Estimates, from a fitted model

Columns: ML-estimated specific resistance [μΩ cm]; ML-estimated volume modulus [gigapascals]; ML-estimated Debye temperature [K]
Li3Ca4Y3Ge5, 100 54 344
PdAs, 44 120 240
TlAl2, 13 57 184
Na5Ca3N, 10 15.7 221